orthorhombic F5 Mo1 N2 in Immm, #71 / ML-r2SCAN+U+rVV10 / hole mass: 9.8 m_e
tetragonal Cr1 Ir1 O3 Se3 Tl1 in I-4, #82 / ML-r2SCAN meta-GGA / energy of formation: -0.84 eV per atom
β-Al1.25In0.5Ga0.25O3/β-In0.5Al0.5GaO3 heterojunction on a (001) β-Ga2O3 substrate / an ML model of a dielectric-dependent hybrid + SOC (remark: this method failed a lab check) / hole barrier from the first layer into the second: -0.35 eV
trigonal C2 Ge1 Nb1 O1 Ti2 in P-3m1, #164 / ML-r2SCAN meta-GGA / bulk modulus: 192 GPa